Estimates, from a fitted model

Columns: ML-estimated highest zone-center phonon frequency [cm⁻¹]; ML-estimated mean atomic volume [Å³ per atom]; ML-estimated thermal conductivity κ [W/(m K)]; ML-estimated bulk modulus [GPa]; ML-estimated shear modulus [gigapascals]
P₂Te₁.₈Sc₁.₂, 400 23.1 3.61 46.2 31.2
KSiNO, 1107 13.78 4.79 83 47.1
Zr3SiC2, 613 14.82 27.8 174 123
CuMo₀.₉₅Te₀.₀₅O₄, 911 11.73 3.31 102 43.7
K₂NaIn₀.₉₉Ce₀.₀₁F₆, 529 15.66 2.34 39.7 22.5
SnCr₄Se₈ [F-43m, cubic], 296 21.6 2.10 60 27.9
YO₁₂, 1506 15.01 1.47 17.7 10.7
La₆Ca₃Sb₂O₁₇, 681 14.43 2.05 129 63
AlRbSiO4, 1060 15.14 2.46 54 34.4
Ni2Se, 268 13.62 11.6 122 40.5
Sr₂KClO₆, 925 14.96 1.16 59 26.0
SnZrTe₄, 218 31.0 1.10 26.7 17.1
RbCu3Te2, 192 24.6 0.69 33.1 14.8
K2La2Hf3O10, 763 14.66 2.86 129 74
BiAg₃S₃, 306 22.1 0.284 32.2 9.1
Cs₅NCl₈, 544 35.2 0.400 11.3 4.64
Rb3HgF4, 234 21.6 0.93 30.4 11.4
CaOs₀.₆₈Ge₀.₃₂O₃ [Cmcm, orthorhombic], 763 11.58 3.00 162 60
YbCs₃S₃Br₁₂, 386 35.8 0.54 10.0 5.0
Cs2Si2Pt, 659 32.1 1.30 29.1 14.0
Mg₂YC₂N₅, 2094 12.48 5.8 98 37.1
Sb₀.₁₅InAs₀.₈₅, 221 28.8 7.8 58 27.4
Sc3Ba6Fe5SiO19, 831 14.26 2.78 121 53
Hf₀.₉₉₄H₀.₀₀₆GeO₄, 826 10.29 6.9 247 104